# A fitted model's guesses for known or invented materials (not first-principles results)

* Hf5Sn3/Si(100) interface, with P segregation: ML-r2SCAN with HSE06 band edges (remark: this method failed a lab check) n-type SBH 0.31 eV
* PdSb/Si(100) interface, with O segregation: ML-r2SCAN with HSE06 band edges (remark: this method failed a lab check) n-type SBH 0.62 eV
* Au2Ga/O-terminated diamond(100) interface: ML-r2SCAN with HSE06 band edges (remark: this method failed a lab check) n-type SBH 3.19 eV
* Be5Au/AlN(000-1) interface: ML-r2SCAN with HSE06 band edges (remark: this method failed a lab check) n-type SBH 1.96 eV
* ZrNi3/InAlAs2(001) interface: ML-r2SCAN with HSE06 band edges (remark: this method failed a lab check) n-type SBH 0.50 eV
* CaGe2/AlGaN2(10-10) interface: ML-r2SCAN with HSE06 band edges (remark: this method failed a lab check) n-type SBH 1.86 eV
* V3Ge/InAlAs2(001) interface: ML-r2SCAN with HSE06 band edges (remark: this method failed a lab check) n-type SBH 0.61 eV
* VB/β-Ga2O3(001) interface: ML-r2SCAN with HSE06 band edges (remark: this method failed a lab check) n-type SBH 0.09 eV
* ZrNi3 on GaN(000-1): ML-r2SCAN with HSE06 band edges (remark: this method failed a lab check) n-type SBH 0.98 eV
* Zr2Cu on InAlAs2(110): ML-r2SCAN with HSE06 band edges (remark: this method failed a lab check) n-type SBH 0.38 eV
* La3Se4/6H-SiC(0001) interface: ML-r2SCAN with HSE06 band edges (remark: this method failed a lab check) n-type SBH 0.43 eV
* TaRh3/InGaP2(110) interface: ML-r2SCAN with HSE06 band edges (remark: this method failed a lab check) n-type SBH 0.83 eV
* YGa/O-terminated diamond(110) interface: ML-r2SCAN with HSE06 band edges (remark: this method failed a lab check) n-type SBH 3.33 eV
* Ru2B3/SiGe(100) interface: ML-r2SCAN with HSE06 band edges (remark: this method failed a lab check) n-type SBH 0.68 eV
* Y3Si5/AlGaN2(10-10) interface: ML-r2SCAN with HSE06 band edges (remark: this method failed a lab check) n-type SBH 1.54 eV
* TiPdGe on SiGe(001): ML-r2SCAN with HSE06 band edges (remark: this method failed a lab check) n-type SBH 0.62 eV